Machine-learning estimates, not calculations

Crystal & Case & Theory & Remark & (2+/+) level relative to the valence band maximum [eV] \\
\hline
theta-Al$_2$O$_3$ & Ga–Mo defect pair (GaAl–MoAl) & surrogate HSE06 & shallow levels aren't counted & 1.96 \\